crystal	space group	system	method	remark	result
rhombohedral CuLaO2	R-3m	substitutional antimony on the oxygen site	ML-r2SCAN with HSE06 band edges	further charges may be stable	(+/0) defect level above the top of the valence band 1.50 eV
PbBrF(001) [P4/nmm] with an Al(111) [Fm-3m] overlayer	-	-	ML-r2SCAN+rVV10 with HSE06 band edges	this method failed a lab check	n-type Schottky barrier height 0.17 eV
cubic CoFr3H6	Fm-3m	-	ML-r²SCAN	-	shear modulus G 9.4 GPa
R-3m NaTlO2(10-14) on Cmce P(010)	-	-	ML-r2SCAN+rVV10 with HSE06 band edges	-	ΔE_v (NaTlO2 relative to P) -1.70 eV
rhombohedral Ca4HgSe5	R3m	-	ML-r2SCAN+rVV10, without spin-orbit coupling, over all directions	-	CBM effective mass 0.28 m₀
Ba2ZnO3(010) [C2/c] with a Zr2Ni(110) [I4/mcm] overlayer	-	-	ML-r2SCAN+rVV10 with HSE06 band edges	this method failed a lab check	n-type Schottky barrier height 0.88 eV
rhombohedral AuPd2Zr2(0001) slab	R-3	-	ML-r²SCAN	-	surface energy 1.60 J/m2
a-Ge30.8Al5O54.6N9.6	-	-	ML-r²SCAN	a learned potential made the glass	static relative permittivity 7.37
rhombohedral Cs2I6Tc	R-3	-	ML-r2SCAN+rVV10	-	predicted E_gap 1.27 eV
Tm3ZrAu8	P4mm	neutral Au vacancy, Au-rich	ML-r²SCAN	-	formation energy 1.26 eV
Pb0.5Sr0.5SnO3/KTaO3 heterostructure, (001) orientation, at the in-plane lattice constant of SrZrO3	-	-	an ML model of a dielectric-dependent hybrid+SOC	this method failed a lab check	ΔE_c (KTaO3 relative to Sr0.5Pb0.5SnO3) 0.04 eV
trigonal CaIn5	P-3m1	-	ML-r²SCAN	-	compression modulus 40.5 GPa
monoclinic CuNb6O30Rb2Sr6Ta3	P2/m	-	ML-r²SCAN	-	formation enthalpy -3.03 eV/atom
interface between CoSn2 and Ge(110)	-	-	ML-r2SCAN with HSE06 band edges	this method failed a lab check	n-type Schottky barrier height 0.64 eV
tetragonal CsFrPaSe4U	P-4m2	-	ML-r2SCAN+rVV10	-	ħω_p 1.03 eV
amorphous Cu66In29Zn5 oxide	-	-	ML-r2SCAN+rVV10	a learned potential made the glass	density ρ 6.12 g/cm^3
tetragonal Cr3S	P42/nbc	-	ML-r²SCAN	-	direction-averaged coefficient of linear thermal expansion (CLTE) at room temperature 18.8 ppm/K
hexagonal AlC2Cr2W	P63/mmc	-	ML-r²SCAN	-	room-temperature resistivity 52 μΩ·cm
triclinic C15H13N3OS2	P-1	-	ML-r2SCAN+rVV10	-	hole mass 8.2 m₀
monoclinic Nb3O8Sr2(2 0 -1) slab	C2/m	-	ML-r2SCAN+U	-	surface energy 0.84 J/m2
tetragonal CaPt2Zn9(0 0 1) slab	I41/amd	-	ML-r²SCAN	-	surface energy 1.17 J/m2
Y(10-10) contact to HfS2 monolayer	-	-	ML-r2SCAN+rVV10 with HSE06 band edges	this method failed a lab check	n-type Schottky barrier height 0.38 eV
Co5Pt6Al	Cmmm	neutral Co vacancy, Co-rich	ML-r²SCAN	-	formation energy 1.27 eV
amorphous Sr59Ti24Al17 oxynitride with 52% N	-	-	ML-r2SCAN+rVV10	a learned potential made the glass	density ρ 4.13 g/cm^3
monoclinic ordered Ba1.5Sr1.5C4N2	C2/c	-	ML-HSE06	-	ε_∞ 4.54
Ar(110) [Fm-3m]/In2S3(001) [I41/amd]	-	-	ML-r2SCAN+rVV10	this method failed a lab check	ideal work of separation (W_sep) 0.13 J/m2
HfSc3GaPd5	P-3m1	-	ML-r²SCAN	-	compression modulus 134 GPa
BaAgP(10-10) [P63/mmc] with a PdCoO2(0001) [R-3m] overlayer	-	-	ML-r2SCAN+rVV10 with HSE06 band edges	this method failed a lab check	n-type Schottky barrier height 0.77 eV
amorphous Sb23As24S53	-	-	an ML model of a learned potential	-	density ρ 3.73 g/cm^3
Al0.75Ga0.25As/Al0.5625Ga0.4375As on Si(001)	-	-	ML-HSE06+SOC	this method failed a lab check	ΔE_c (Al0.5625Ga0.4375As relative to Al0.75Ga0.25As) 0.13 eV
triclinic BaCaCdO4Te3V3	P1	-	ML-r2SCAN+rVV10	-	predicted E_gap 0.00 eV
amorphous SiO2/HfO2 with a mixed-oxide dipole layer (50% Mg, 50% Na)	-	-	ML-r²SCAN	a learned potential made the glass; this method failed a lab check; the HfO2 is largely crystalline	V_th shift -1.038 V